Compound; Symmetry; Theory; Remark; Result
TaO2 (110)/MoB (001); -; ML-r2SCAN+rVV10; this method failed a lab check; work of separation 2.06 J/m²
Gd2NiO6Ti; P21/c, No. 14; ML-r2SCAN+U; without LO-TO splitting; top optical phonon 694 cm-1